Surrogate-model predictions for possibly hypothetical materials.

[ML-r²SCAN+rVV10] tetragonal silver indium tin telluride (AgInSnTe4) (space group I-4, No. 82), (1 0 0) slab: E_vac − E_VBM = 5.32 eV
[ML-r²SCAN+rVV10] trigonal Pd2Sr4Ca7Si4S14 (space group P-3m1, No. 164), (10-11) slab: E_vac − E_VBM = 3.94 eV
[ML-r²SCAN+rVV10] trigonal thallium zirconium oxide (Tl2ZrO3) (space group P-3, No. 147), (0001) slab: E_vac − E_VBM = 4.85 eV
[ML-DFT-r2SCAN] monoclinic GeO2 (space group C2/c, No. 15), (1 0 0) slab: E_vac − E_VBM = 8.39 eV
[ML-DFT-r2SCAN] cubic PbBi2ThGe3O12 (space group P213, No. 198), (1 0 0) slab: E_vac − E_VBM = 6.37 eV
[ML-r²SCAN+U] monoclinic RbNa2Ca3Mn7F23 (space group P21/c, No. 14), (1 0 0) slab: E_vac − E_VBM = 5.38 eV
[ML-DFT-r2SCAN] orthorhombic MgSnAsP (space group I212121, No. 24), (0 1 2) slab: E_vac − E_VBM = 5.31 eV
[ML-r²SCAN+rVV10] monoclinic cadmium gallium chloride (CdGa2Cl8) (space group C2/m, No. 12), (1 0 -1) slab: E_vac − E_VBM = 8.29 eV
[ML-r²SCAN+rVV10] trigonal Mg3Te2S (space group P3m1, No. 156), (11-20) slab: E_vac − E_VBM = 5.92 eV
[ML-r²SCAN+U] monoclinic GeMoO4 (space group C2/m, No. 12), (2 0 -1) slab: E_vac − E_VBM = 6.05 eV
[ML-r²SCAN+rVV10] orthorhombic cesium hafnium oxide (Cs2HfO3) (space group Cmcm, No. 63), (1 1 0) slab: E_vac − E_VBM = 3.25 eV
[ML-DFT-r2SCAN] orthorhombic CaMgTa2Zn2O9 (space group Fddd, No. 70), (0 1 0) slab: E_vac − E_VBM = 6.54 eV
[ML-DFT-r2SCAN] monoclinic Rb2LiBP2 (space group C2/m, No. 12), (1 0 -1) slab: E_vac − E_VBM = 3.20 eV
[ML-r²SCAN+rVV10] Ca7Cd4As4Te5 (space group R-3m), (0001) surface: E_vac − E_VBM = 4.80 eV
[ML-DFT-r2SCAN] monoclinic Nd6S7Se2 (space group P2/m, No. 10), (1 0 -2) slab (remark: 4f levels left out): E_vac − E_VBM = 5.87 eV
[ML-DFT-r2SCAN] orthorhombic calcium molybdenum oxide (Ca2MoO4) (space group Pbam, No. 55), (1 0 0) slab: E_vac − E_VBM = 3.16 eV